Machine-learning estimates, not calculations

With surrogate HSE06, we obtain for the Se_O-W_Hf associate in hafnium oxide (HfO2) (Pca2_1) (remark: shallow levels aren't counted) an ε(-4/-6) − E_v of 5.88 eV.
With ML-r²SCAN, we obtain for the selenium–vacancy pair moving on the fluorine sublattice in orthorhombic yttrium fluoride (Pnma) (neutral charge state) a migration barrier of 1.43 eV.